hexagonal LaH$_{3}$ (lanthanum(III) hydride) (space group P6$_{3}$cm, No. 185)
functional: ML-r²SCAN
hole mass: 0.4 m_0

Tb2Si4O7(PO4)4 (space group P-1)
functional: ML-HSE06
high-frequency dielectric constant: 2.5

La2PbN (space group Ccc2)
functional: ML-r2SCAN, quasi-harmonic to first order
mean linear thermal expansion coefficient at 300 K from r2SCAN: 10 10⁻⁶/K

monoclinic C$_{7}$H$_{6}$ClNO$_{3}$S (space group P2$_{1}$/c, No. 14)
functional: ML-r2SCAN+rVV10
hole mass: 8 m_0

amorphous Sn$_{34}$Sr$_{12}$P$_{17}$Te$_{37}$
functional: ML-r²SCAN
remark: a learned potential made the glass
low-frequency dielectric constant: 34

amorphous (SrO)$_{0.534}$(SiO$_{2}$)$_{0.33}$(La$_{2}$O$_{3}$)$_{0.136}$
functional: an ML model of a learned potential
mass per unit volume: 4.5 g/cm³

tetragonal Co$_{2}$B(110) on a cubic HfO$_{2}$(111) substrate
functional: ML-r2SCAN+rVV10 with HSE06 band edges
remark: this method failed a lab check
electron injection barrier: 2.0 eV

KZnCrMoF10 (space group I-4)
functional: ML-r2SCAN+U
hole mass: 17 m_0